Machine-learning estimates for materials that may not exist (not first-principles results):

Crystal	Symmetry	System	Method	Result
Cs₂Te₃	Cmc2₁, No. 36	calculated at 300 K	ML-r2SCAN+rVV10	lattice thermal conductivity κ_pure of isotopically pure material 0.5 W/m·K
RaY3Cd3BiO12	R3m	-	ML-r²SCAN	κL (avg., isotopically pure, 300 K, r2SCAN-BTE) 2.3 W/m·K
BaSrSGe	F4̄3m, No. 216	temperature: 300	ML-r²SCAN	κL (avg., isotopically pure, 300 K, r2SCAN-BTE) 2.1 W/m·K
CsAs₃O₈	P3̄, No. 147	-	ML-r²SCAN	κL (avg., isotopically pure, 300 K, r2SCAN-BTE) 2.6 W/m·K
La₂GeI₂	R3̄m, No. 166	calculated at 300 K	ML-r2SCAN+rVV10	lattice thermal conductivity κ_pure of isotopically pure material 4 W/m·K
Fr₂NbBiSeO₇	R3, No. 146	-	ML-r²SCAN	κL (avg., isotopically pure, 300 K, r2SCAN-BTE) 0.9 W/m·K
LiInTe₂	Pna2₁, No. 33	calculated at 300 K	ML-r2SCAN+rVV10	lattice thermal conductivity κ_pure of isotopically pure material 3 W/m·K
BaAc2In2O7	Iba2	at 300 K	ML-r²SCAN	lattice thermal conductivity κ_pure of isotopically pure material 1.8 W/m·K
InGeTaO6	P42nm	temperature: 300	ML-r²SCAN	κL (avg., isotopically pure, 300 K, r2SCAN-BTE) 13 W/m·K
GdBi₂O₄Br	P4/mmm, No. 123	calculated at 300 K	ML-r²SCAN	lattice thermal conductivity κ_pure of isotopically pure material 7 W/m·K
MgZn3S4	P3m1	temperature: 300	ML-r2SCAN+rVV10	κL (avg., isotopically pure, 300 K, r2SCAN-BTE) 20 W/m·K
AgMg₂SmSe₄	Cm, No. 8	-	ML-r2SCAN+rVV10	κL (avg., isotopically pure, 300 K, r2SCAN-BTE) 0.9 W/m·K
Na₃FeSe₃	P2₁/c, No. 14	calculated at 300 K	ML-r2SCAN+rVV10	lattice thermal conductivity κ_pure of isotopically pure material 0.7 W/m·K
LaAlGeO5	Pbam	at 300 K	ML-r²SCAN	lattice thermal conductivity κ_pure of isotopically pure material 8 W/m·K
K₃LiSiGe₄	P3m1, No. 156	temperature: 300	ML-r²SCAN	κL (avg., isotopically pure, 300 K, r2SCAN-BTE) 1.4 W/m·K
InSbSe	C2/m, No. 12	calculated at 300 K	ML-r2SCAN+rVV10	lattice thermal conductivity κ_pure of isotopically pure material 4 W/m·K